Q: What does ML-r²SCAN give for the (111) surface of Ta3SiTe (space group Cmcm)?
A: The workfunction is 3.96 eV.

Task: estimate the ML-r²SCAN result for the (012) facet of SrIrLa$_{4}$ (space group Pmma).
Answer: workfunction 2.70 eV